crystal & space group & system & functional & remark & result \\
\hline
ScTi$_3$Mo$_4$ & P4$_2$/nbc & (110)-oriented surface & ML-r2SCAN & - & work function 4.21 eV \\
amorphous Al$_{0.65}$Hf$_{0.23}$Si$_{0.12}$O$_{1.675}$ & - & - & ML-r²SCAN+rVV10 & a learned potential made the glass & density 4.84 g/cm³ \\
Ag with Cl in solid solution (750 K) & - & - & ML-r2SCAN & - & free energy of segregation to grain boundaries -0.48 eV \\
amorphous As54Ge11Se33S2 & - & - & ML-r²SCAN+D3 & a learned potential made the glass & formation energy 0.01 eV/atom \\
CrAsO$_3$ & Pnma & temp. 300 K & ML-r²SCAN+rVV10 & - & isotopically pure lattice thermal conductivity 9.5 W/(m K) \\
CaPb$_3$S$_4$ & Pm$\bar{3}$m & antisite sulfur on the calcium sublattice (SCa) & ML-r²SCAN with HSE06 band edges & further charges may be stable & transition level above valence band (+1/0) 0.01 eV \\
TlInS$_2$(10$\bar{1}$0) (P6$_3$/mmc)/Ba$_2$ZnN$_2$(001) (I4/mmm) stack & - & - & ML-r²SCAN+rVV10 with HSE06 band edges & - & valence offset (film less substrate) -0.84 eV \\
Mg4ZrN4 & P-1 & Li on Mg's site & ML-DD-RSH-CAM & further charges may be stable & transition level above valence band (0/-1) 1.05 eV \\